ML-r2SCAN predicts that amorphous Al74As17Ti9 oxide (remark: a learned potential made the glass) has a predicted electronic band gap taking tail states into account of 3.30 eV.
ML-HSE06 predicts that Si0.52Ta0.33Mg0.15O1.392N0.416 glass (remark: a learned potential made the glass) has a predicted electronic band gap taking tail states into account of 3.69 eV.
ML-r2SCAN gives amorphous Sb64Y36 oxide (remark: a learned potential made the glass) a predicted electronic band gap taking tail states into account of 2.94 eV.
ML-r2SCAN predicts that Ga0.43Sc0.28La0.17Al0.12O0.896N0.403 glass (remark: a learned potential made the glass) has a predicted electronic band gap taking tail states into account of 2.80 eV.
ML-r2SCAN gives amorphous Si51Sc49 oxynitride with 39% N (remark: a learned potential made the glass) a predicted electronic band gap taking tail states into account of 3.08 eV.
ML-HSE06 predicts that Al9As11Te64S16 glass (remark: a learned potential made the glass) has a predicted E_gap (excl. tail states) of 1.39 eV.
ML-r2SCAN gives amorphous Se72Y28 oxynitride with 23% N (remark: a learned potential made the glass) a predicted electronic band gap taking tail states into account of 2.59 eV.
ML-r2SCAN+D3 predicts that amorphous Ge40S54Te6 (remark: a learned potential made the glass) has a predicted E_gap (excl. tail states) of 1.86 eV.